# Values estimated by a neural network (not simulated directly)

| Formula | Method | Result |
|---|---|---|
| SrCaSn(100) [Pnma]/InGaP2(100) [P-4m2] [zincblende (110)] | ML-r²SCAN+rVV10 with HSE06 band edges | valence band offset of SrCaSn with respect to InGaP2 0.7 eV |
| CaS(100) [Fm-3m]/BaSrTi2O6(110) [I4mm] [perovskite (100)] | ML-r²SCAN+rVV10 with HSE06 band edges | valence band offset of CaS with respect to BaSrTi2O6 1.8 eV |